Predictions of a model fitted to DFT for materials that may not exist.

## AsPo (space group Fm-3m, cubic)
ML-r2SCAN+rVV10 results
shear modulus: 23 GPa

## melt-quenched amorphous (La2O3)0.418(SiO2)0.511(TiO2)0.071
ML-r2SCAN+rVV10 results
remark: a learned potential made the glass
density: 5.1 g/cm³

## Bi3TaO7(011) (space group Cmcm, orthorhombic)
ML-RPBE results
adsorption energy of O by RPBE: 2.4 eV

## Ba3SnN (space group P63/mmc)
ML-r2SCAN meta-GGA results
plasma frequency: 2.1 eV

## Ca3Cu4Al2 (space group C2/m, monoclinic)
ML-r2SCAN meta-GGA results
plasma frequency: 4.2 eV

## melt-quenched amorphous ScO1.036N0.309
ML-r2SCAN with HSE06's shift results
remark: a learned potential made the glass; this method failed a lab check
estimated Tauc gap: 3.7 eV

## Ti2AlC/Ge(001) Schottky junction
ML-r2SCAN with HSE06 band edges results
remark: this method failed a lab check
electron barrier: 0.4 eV

## La5CeSn6Sb (space group Imm2, orthorhombic)
ML-r2SCAN meta-GGA results
bulk modulus: 56 GPa